Surrogate-model predictions

According to surrogate r2SCAN+rVV10, I4/mmm Tb2O2Te(101)/I4_1/amd ScPO4(100) has a work of separation (WoS) of 0.91 J m-2.

At the surrogate r2SCAN+rVV10 level, C2/m Ni3Sn4(100) on Pmmn Ag3Sn(100) shows a work of separation (WoS) of 2.1 J m-2.

According to surrogate r2SCAN+rVV10, I4/mmm Mn2Au(001) on R-3 CrI3(0001) (remark: this method failed a lab check: work of separation) has a work of separation (WoS) of 0.89 J m-2.

According to surrogate r2SCAN+rVV10, Pm-3m ScPt(111) on I41/amd YSi2(103) has a work of separation (WoS) of 2.75 J m-2.

According to surrogate r2SCAN+rVV10, P6_3/mmc Zr2InN(10-10)/I4_1md NbP(001) has a work of separation (WoS) of 2.05 J m-2.

According to surrogate r2SCAN+rVV10, Pnma IrSi(010)/P4_2/mnm GeO2(110) (remark: this method failed a lab check: work of separation) has a work of separation (WoS) of 2.53 J m-2.

At the surrogate r2SCAN+rVV10 level, P6_3/mcm Zr5Si3(10-10)/Pnnm RuSb2(110) (remark: this method failed a lab check: work of separation) shows a work of separation (WoS) of 2.73 J m-2.

According to surrogate r2SCAN+rVV10, P6_3/mmc Pr(0001)/R-3m RbTbSe2(11-20) (remark: this method failed a lab check: work of separation) has a work of separation (WoS) of 1.23 J m-2.

According to surrogate r2SCAN+rVV10, Fm-3m K2PdCl6(111)/Pnma YCuS2(001) has a work of separation (WoS) of 0.31 J m-2.

At the surrogate r2SCAN+rVV10 level, P6/mmm NbB2(0001)/P-62m SrAs(10-10) (remark: this method failed a lab check: work of separation) shows a work of separation (WoS) of 2.44 J m-2.

According to surrogate r2SCAN+rVV10, Pnma Sr2Sn(001) on R-3m KLaS2(10-11) has a work of separation (WoS) of 0.68 J m-2.

At the surrogate r2SCAN+rVV10 level, P6_3/mcm Hf5Si3(0001)/Pm-3m HfRu(111) shows a work of separation (WoS) of 5.52 J m-2.

According to surrogate r2SCAN+rVV10, P-62m Pd2Si(0001)/P6_3/mmc Hf(0001) has a work of separation (WoS) of 4.45 J m-2.

At the surrogate r2SCAN+rVV10 level, I4/mmm ZrAl3(101)/P6_3/mmc Hf3Al3C5(0001) shows a work of separation (WoS) of 2.61 J m-2.

At the surrogate r2SCAN+rVV10 level, Cu2O(111) (cuprite type) covered by Mo(110) (remark: this method failed a lab check: a work of adhesion's change between two substrates) shows an interfacial cleavage energy of 3.01 J m-2.

At the surrogate r2SCAN+rVV10 level, F-43m NiMnSb(100)/Fm-3m HoTe(100) shows a work of separation (WoS) of 2.14 J m-2.